# Neural-network predictions for known or invented materials (not first-principles results)

Compound; Space group; Case; Method; Remark; Result
Ra₅SrS₆; C2/m; Y dopant on a Sr site (YSr), in the growth that favours it most; ML-r2SCAN with HSE06 band edges; further charges may be stable; ΔHf (EF = E_VBM + Eg/2) -1.14 eV
ZnSbO3; Pc; interstitial Li, in the growth that favours it most; ML-r2SCAN with HSE06 band edges; further charges may be stable; ΔHf (EF = E_VBM + Eg/2) 1.06 eV
Ag2BeSnSeS3; Cm; Sn vacancy, in the growth that favours it most; ML-r2SCAN+rVV10 with HSE06 band edges; further charges may be stable; ΔHf (EF = E_VBM + Eg/2) 2.52 eV
BiS2; C2/m; Ni on Bi's site; an ML model of the study of a defect (r2SCAN+rVV10, against HSE06's band edges); further charges may be stable; mid-gap defect formation energy in the most favourable chemical-potential limit 1.33 eV
Mg₂SrAsO₄; P1; Au dopant on a Mg site (AuMg); an ML model of the study of a defect (r2SCAN, against HSE06's band edges); further charges may be stable; mid-gap defect formation energy in the most favourable chemical-potential limit 1.69 eV
Ag₂MgSiSe₃S; Cm; Ga dopant on a Mg site (GaMg), in the growth that favours it most; ML-r2SCAN with HSE06 band edges; further charges may be stable; ΔHf (EF = E_VBM + Eg/2) 0.67 eV
SrY₂Te₄; P2/m; Sr monovacancy (VSr), in the growth that favours it most; ML-r2SCAN with HSE06 band edges; further charges may be stable; ΔHf (EF = E_VBM + Eg/2) 1.15 eV
Ca₂KBiS₄; Fmm2; Bi antisite on the Ca site (BiCa), in the growth that favours it most; ML-r2SCAN with HSE06 band edges; further charges may be stable; ΔHf (EF = E_VBM + Eg/2) -0.14 eV